- Nb2Mg3La2SrN8 in P2_1/c, monoclinic, (100) surface plane: ML-DFT-r2SCAN ionization potential 3.50 eV
- GdKO2 in R-3m, rhombohedral, (10-10) surface plane: ML-DFT-r2SCAN ionization potential 3.37 eV
- Cd2CaAs6O18 in R-3m, rhombohedral, (0001) surface plane: ML-r2SCAN+rVV10 ionization potential 6.56 eV
- SeO3 in Pnma, orthorhombic, (010) surface plane: ML-r2SCAN+U ionization potential 9.68 eV
- NbNaSeS in Pnma, orthorhombic, (100) surface plane: ML-r2SCAN+rVV10 ionization potential 2.42 eV
- Mn3Sr2O8 in Pmn2_1, orthorhombic, (010) surface plane: ML-DFT-r2SCAN ionization potential 4.23 eV
- Sn2GaCdZnAl3P8 in I-4, tetragonal, (100) surface plane: ML-DFT-r2SCAN ionization potential 5.47 eV
- MgO in P63/mmc, (0001) surface: ML-r2SCAN+rVV10 ionization potential 5.77 eV
- Cd2HgTe3 in Cc, monoclinic, (010) surface plane: ML-r2SCAN+rVV10 ionization potential 5.44 eV
- Ti3SrO7 in P2_1/m, monoclinic, (10-2) surface plane: ML-DFT-r2SCAN ionization potential 6.55 eV
- HfBaSe3 in Cmcm, orthorhombic, (130) surface plane: ML-r2SCAN+rVV10 ionization potential 4.72 eV
- ZrOF2 in Pca2_1, orthorhombic, (111) surface plane: ML-r2SCAN+rVV10 ionization potential 8.07 eV
- Cs3Sb2Cl9 in P-3m1, trigonal, (01-12) surface plane: ML-r2SCAN+rVV10 ionization potential 5.82 eV
- Cu2BaS2 in P2_1/c, monoclinic, (100) surface plane: ML-DFT-r2SCAN ionization potential 3.21 eV
- ULa6O12 in R-3, rhombohedral, (0001) surface plane: ML-DFT-r2SCAN ionization potential 5.44 eV
- TiGeO4 in P21/m, (011) surface: ML-r2SCAN+rVV10 ionization potential 8.16 eV
- CsSH in P2_1/m, monoclinic, (201) surface plane: ML-DFT-r2SCAN ionization potential 4.44 eV
- Ba3Ca2Ga6As8Pb3O29 in P-1, triclinic, (011) surface plane: ML-DFT-r2SCAN ionization potential 5.53 eV
- CdCu2SiTe4 in I-42m, tetragonal, (102) surface plane: ML-DFT-r2SCAN ionization potential 4.99 eV
- As4O7 in P2_1/c, monoclinic, (110) surface plane: ML-r2SCAN+rVV10 ionization potential 6.73 eV
- Mg11As4Se5 in C2/m, (110) surface: ML-DFT-r2SCAN ionization potential 4.64 eV
- Mo3OS5 in Cm, monoclinic, (001) surface plane: ML-DFT-r2SCAN ionization potential 5.87 eV
- C6H6Br2 in P3_221, trigonal, (10-12) surface plane: ML-r2SCAN+rVV10 ionization potential 5.93 eV
- ScBO3 in R-3c, (10-14) surface: ML-DFT-r2SCAN ionization potential 7.10 eV
- W3Te2S4 in Cmcm, orthorhombic, (170) surface plane: ML-r2SCAN+rVV10 ionization potential 5.07 eV
- MoBe2MgN4 in Pmn2_1, orthorhombic, (110) surface plane: ML-r2SCAN+rVV10 ionization potential 5.69 eV
- BeGeO3 in R-3, rhombohedral, (0001) surface plane: ML-DFT-r2SCAN ionization potential 7.13 eV
- CdHgSeS in Cc, monoclinic, (010) surface plane: ML-DFT-r2SCAN ionization potential 5.89 eV
- Lu8Mg3SrO16 in Pmc2_1, orthorhombic, (010) surface plane: ML-DFT-r2SCAN ionization potential 5.71 eV
- AgSrSb in Pnma, orthorhombic, (210) surface plane: ML-DFT-r2SCAN ionization potential 3.83 eV
- Hg2Zn2CaSe5 in R3m, rhombohedral, (10-11) surface plane: ML-r2SCAN+rVV10 ionization potential 5.55 eV
- NdKP4O12 in Cc, monoclinic, (010) surface plane: ML-DFT-r2SCAN (remark: 4f levels left out) ionization potential 7.39 eV